However they are worded, all statements below give machine-learned estimates of the named method's results, not calculations or measurements. Some random noise has been added.

For Re at a site normally held by Ga directly beside one Sb atom in place of a host N atom in wurtzite GaN (remark: all defects neutral), the ML-estimated HSE06 defect-defect binding energy is 2.1 eV.
ML-estimated HSE06 predicts the pair binding energy for a complex of one Sc atom in place of a host Si atom and the Zn_Si substitutional defect at nearest-neighbour separation in SiGe (F-43m) (remark: all defects neutral) to be 0.1 eV.
What does ML-estimated HSE06 give for the association energy (energy released on pairing, with all species neutral) of H at an interstitial site paired with substitutional N on the As site at nearest-neighbour distance in zinc-blende BAs? 2.9 eV.
At the ML-estimated r2SCAN+rVV10 level, the impurity-modified work of separation for the Pt(111)/B-ended ReB2(0001) (rhenium diboride structure) junction incorporating an amount of O equivalent to 0.43 ML (remark: this method has passed no lab check, and failed one on pairs that react) is 1.7 J/m².
Q: What is the ML-estimated HSE06 binding energy (drop in energy from two distant neutral defects to one neutral pair) for a single Sc interstitial paired with Na at a site normally held by Y at nearest-neighbour distance in Y2O3 (Ia-3)? A: 8.4 eV.
